Rough figures, taken from calculations and perturbed at random.

Approximate DFT-r2SCAN solute-vacancy binding energy (positive if they attract) for vacancy-assisted diffusion of substitutional In on Ni sites in fcc nickel: 0.37 eV.
Modelling vacancy-assisted diffusion of substitutional Sn on Ru sites in hcp ruthenium with approximate DFT-r2SCAN, one finds that the solute-vacancy binding energy (positive if they attract) is about 0.54 eV.
[approximate DFT-r2SCAN] The solute-vacancy binding energy (positive if they attract) for Pd migration by the vacancy mechanism in Cu (Fm-3m, fcc, on Cu's site, paired with a vacancy of Cu) is about 0.00 eV.
Approximate DFT-r2SCAN | vacancy-assisted diffusion of substitutional Cr on Ru sites in hcp ruthenium | solute-vacancy binding energy (positive if they attract) | 0.02 eV
For vacancy-assisted diffusion of substitutional W on Mo sites in bcc molybdenum, approximate DFT-r2SCAN gives the solute-vacancy binding energy (positive if they attract) as 0.05 eV.
Within approximate DFT-r2SCAN, the solute-vacancy binding energy (positive if they attract) for Si migration by the vacancy mechanism in Ir (Fm-3m, fcc, on Ir's site, paired with a vacancy of Ir) comes to 0.2 eV.
Approximate DFT-r2SCAN puts the solute-vacancy binding energy (positive if they attract) for vacancy-assisted diffusion of substitutional Au on Ni sites in fcc nickel at 0.28 eV.
As for vacancy-assisted diffusion of substitutional vanadium on Ni sites in fcc nickel, the solute-vacancy binding energy (positive if they attract) with approximate DFT-r2SCAN comes out at -0.08 eV.
